According to ML-r2SCAN+rVV10, amorphous Zn₃₈.₇Ga₅.₃In₃.₈O₅₂.₃ (remark: a learned potential made the glass) has a mass density ρm of 5.62 g/cc.

According to ML-r2SCAN+rVV10, amorphous Sn–Mg–O (27.3 at.% Sn, 9.1 at.% Mg and 63.6 at.% O) (remark: a learned potential made the glass) has a mass density ρm of 5.99 g/cc.

According to ML-r2SCAN+rVV10, amorphous Ti–La–Zr–O (29.83 at.% Ti, 3.39 at.% La, 0.68 at.% Zr and 66.1 at.% O) (remark: a learned potential made the glass) has a mass density ρm of 4.29 g/cc.

At the ML-r2SCAN+rVV10 level, amorphous La–Hf–Al–Zr–O–N (21.9 at.% La, 7.9 at.% Hf, 6.2 at.% Al, 5.4 at.% Zr, 38.7 at.% O and 19.9 at.% N) (remark: a learned potential made the glass) shows a mass density ρm of 6.41 g/cc.

According to ML-r2SCAN+rVV10, amorphous Sn–Zn–Ga–O (15.4 at.% Sn, 13 at.% Zn, 11.1 at.% Ga and 60.5 at.% O) (remark: a learned potential made the glass) has a mass density ρm of 6.02 g/cc.

According to ML-r2SCAN+rVV10, amorphous Al52Mo40Zr8 oxynitride with 46% N (remark: a learned potential made the glass) has a mass density ρm of 4.70 g/cc.

At the ML-r2SCAN+rVV10 level, amorphous Zr–Al–Y–Ba–O (14 at.% Zr, 11.8 at.% Al, 8.3 at.% Y, 3.8 at.% Ba and 62 at.% O) (remark: a learned potential made the glass) shows a mass density ρm of 4.78 g/cc.

According to ML-r2SCAN+rVV10, amorphous Ta–Hf–Y–O (13.7 at.% Ta, 9.8 at.% Hf, 9.1 at.% Y and 67.4 at.% O) (remark: a learned potential made the glass) has a mass density ρm of 7.80 g/cc.

At the ML-r2SCAN+rVV10 level, amorphous Sn–Zn–W–In–O (11.8 at.% Sn, 8 at.% Zn, 7.6 at.% W, 7.3 at.% In and 65.3 at.% O) (remark: a learned potential made the glass) shows a mass density ρm of 6.59 g/cc.

According to ML-r2SCAN, NiLuB glass (atomic ratio Ni:Lu:B = 54:29:17) (remark: a learned potential made the glass) has a mass density ρm of 10.19 g/cc.

According to ML-r2SCAN+rVV10, amorphous In61Ge32Ag7 oxide (remark: a learned potential made the glass) has a mass density ρm of 6.17 g/cc.

At the ML-r2SCAN+rVV10 level, amorphous AsSeS (atomic ratio As:Se:S = 7:63:30) (remark: a learned potential made the glass) shows a mass density ρm of 3.58 g/cc.

At the ML-r2SCAN level, amorphous Co65Y24B11 (remark: a learned potential made the glass) shows a mass density ρm of 6.80 g/cc.

According to ML-r2SCAN+rVV10, amorphous Mg–Ba–O–N (37.8 at.% Mg, 17.8 at.% Ba, 22.2 at.% O and 22.2 at.% N) (remark: a learned potential made the glass) has a mass density ρm of 4.09 g/cc.

At the ML-r2SCAN+rVV10 level, amorphous SiSbTeS (atomic ratio Si:Sb:Te:S = 30:40:25:5) (remark: a learned potential made the glass) shows a mass density ρm of 4.94 g/cc.

At the ML-r2SCAN+rVV10 level, amorphous In58Hf18Al16Sn8 oxide (remark: a learned potential made the glass) shows a mass density ρm of 6.89 g/cc.

According to ML-r2SCAN, CoFeReB glass (atomic ratio Co:Fe:Re:B = 59:25:6:10) (remark: a learned potential made the glass) has a mass density ρm of 9.23 g/cc.

According to ML-r2SCAN+rVV10, amorphous HfTeS (atomic ratio Hf:Te:S = 56:34:10) (remark: a learned potential made the glass) has a mass density ρm of 10.44 g/cc.

At the ML-r2SCAN+rVV10 level, Si29Sb20S51 glass (remark: a learned potential made the glass) shows a mass density ρm of 2.78 g/cc.

At the ML-r2SCAN+rVV10 level, amorphous GeAsTeSe (atomic ratio Ge:As:Te:Se = 23:11:31:35) (remark: a learned potential made the glass) shows a mass density ρm of 4.79 g/cc.

According to ML-r2SCAN+rVV10, amorphous Hf–Te–B–O (26.7 at.% Hf, 4.4 at.% Te, 2.7 at.% B and 66.2 at.% O) (remark: a learned potential made the glass) has a mass density ρm of 8.36 g/cc.

At the ML-r2SCAN+rVV10 level, amorphous Ga22Sb16Te57Se5 (remark: a learned potential made the glass) shows a mass density ρm of 5.50 g/cc.

According to ML-r2SCAN+rVV10, amorphous S45Sn26W22Ga7 oxide (remark: a learned potential made the glass) has a mass density ρm of 4.41 g/cc.

According to ML-r2SCAN+rVV10, amorphous In–Ga–Zn–Si–O (24.5 at.% In, 7 at.% Ga, 7 at.% Zn, 2.5 at.% Si and 59.1 at.% O) (remark: a learned potential made the glass) has a mass density ρm of 6.18 g/cc.

At the ML-r2SCAN+rVV10 level, amorphous Zr42Ta40Ti18 oxide (remark: a learned potential made the glass) shows a mass density ρm of 6.31 g/cc.

According to ML-r2SCAN+rVV10, amorphous Nb–O–N (35.1 at.% Nb, 18.8 at.% O and 46 at.% N) (remark: a learned potential made the glass) has a mass density ρm of 5.12 g/cc.

At the ML-r2SCAN+rVV10 level, amorphous La–Si–Hf–O (18.2 at.% La, 11.3 at.% Si, 6.9 at.% Hf and 63.6 at.% O) (remark: a learned potential made the glass) shows a mass density ρm of 5.83 g/cc.

At the ML-r2SCAN level, CaTiMgW glass (atomic ratio Ca:Ti:Mg:W = 73:15:7:5) (remark: a learned potential made the glass) shows a mass density ρm of 2.14 g/cc.

According to ML-r2SCAN+rVV10, amorphous In₂₄.₈Ga₁₅.₂O₆₀ (remark: a learned potential made the glass) has a mass density ρm of 6.33 g/cc.

According to ML-r2SCAN+rVV10, amorphous As45Ge30S25 (remark: a learned potential made the glass) has a mass density ρm of 4.26 g/cc.

According to ML-r2SCAN+rVV10, amorphous Hf–Si–Ti–Al–O (20.07 at.% Hf, 9.03 at.% Si, 3.68 at.% Ti, 0.67 at.% Al and 66.56 at.% O) (remark: a learned potential made the glass) has a mass density ρm of 6.73 g/cc.

At the ML-r2SCAN+rVV10 level, amorphous Si–Zr–Al–O–N (19.7 at.% Si, 12.3 at.% Zr, 5.2 at.% Al, 45.3 at.% O and 17.6 at.% N) (remark: a learned potential made the glass) shows a mass density ρm of 3.68 g/cc.